Output of a DFT surrogate for possibly hypothetical materials (not first-principles results):

YTeF [P3m1], at 300 K / ML-r²SCAN+rVV10 / median free path (heat carriers): 18.6 nm
CaMg2N2 (calcium magnesium nitride) [P-3m1], absolute temperature 300 K / ML-DFT (r2SCAN) / median free path (heat carriers): 26.6 nm
LuTa3(PO4)6 [R3], absolute temperature 300 K / ML-DFT (r2SCAN) / median free path (heat carriers): 3.52 nm
SrZr2O5 [Pmmn], at 300 K / ML-DFT (r2SCAN) / median free path (heat carriers): 9.2 nm
CaSc2SnO6 [P21212], at 300 K / ML-DFT (r2SCAN) / median free path (heat carriers): 54 nm
SrCaTi2Ge2O10 [P21], at 300 K / ML-DFT (r2SCAN) / median free path (heat carriers): 14.0 nm
RbZnF3 (rubidium zinc fluoride) [Pm-3m], absolute temperature 300 K / ML-DFT (r2SCAN) / median free path (heat carriers): 8.0 nm
LiNi2As3O10 [P21/m], absolute temperature 300 K / ML-r²SCAN+U / median free path (heat carriers): 37 nm
SrCoP2O7 [P-1], absolute temperature 300 K / ML-r²SCAN+U / median free path (heat carriers): 13.7 nm
ThHSeI [Cmce], at 300 K / ML-r²SCAN+rVV10 / median free path (heat carriers): 43 nm
Na2PbNpF8 [Pmmm], absolute temperature 300 K / ML-DFT (r2SCAN) / median free path (heat carriers): 5.0 nm
Sr2(BO3)F [Pnma], at 300 K / ML-DFT (r2SCAN) / median free path (heat carriers): 12.5 nm
Na2Sr6Tb3Nb5O24 [I4/m], at 300 K / ML-DFT (r2SCAN) / median free path (heat carriers): 10.0 nm
Cs2Sn2Se5 [P-1], absolute temperature 300 K / ML-r²SCAN+rVV10 / median free path (heat carriers): 11.2 nm
Na14Ca2Te9 [P-3], at 300 K / ML-DFT (r2SCAN) / median free path (heat carriers): 27.5 nm
LuSI [Pmmn], at 300 K / ML-r²SCAN+rVV10 / median free path (heat carriers): 17.0 nm
Ba2LuO3H [I4mm], absolute temperature 300 K / ML-DFT (r2SCAN) / median free path (heat carriers): 23.7 nm
Ga2Cu2ZrS4 [C2/m], absolute temperature 300 K / ML-DFT (r2SCAN) / median free path (heat carriers): 7.8 nm
BaCaHgP2 [Cmc21], at 300 K / ML-r²SCAN+rVV10 / median free path (heat carriers): 32.8 nm
LaZrTa3O11 [C2], at 300 K / ML-DFT (r2SCAN) / median free path (heat carriers): 10.7 nm
Ba2MgHfSe5 [Cmc21], absolute temperature 300 K / ML-r²SCAN+rVV10 / median free path (heat carriers): 15.2 nm
SrFeSi2O6 [Pbcn], at 300 K / ML-r²SCAN+U / median free path (heat carriers): 8.5 nm
ScNbF6 [P-1], absolute temperature 300 K / ML-r²SCAN+U / median free path (heat carriers): 5.6 nm
Mg2H3Br [P-3m1], at 300 K / ML-DFT (r2SCAN) / median free path (heat carriers): 8.9 nm